Properties predicted by machine learning for possibly hypothetical materials (not calculations)

compound  symmetry  functional  result
Ba$_3$Sb$_2$P$_4$Rh$_4$Au$_2$  #186  ML-r2SCAN+rVV10  wavelength (dip in reflectance) 513 nm
PGe$_2$  #141  ML-r2SCAN  interband ε2 (5 eV) 10.7
Ag3(AsO4)2  P21/c  ML-r2SCAN shifted to the HSE06 gap  birefringence at long wavelengths 0.49
As6 Ga6 Ge1 Hg1 P2  F-43m, cubic  ML-r2SCAN  minimum lattice thermal conductivity 0.727 W/(m K)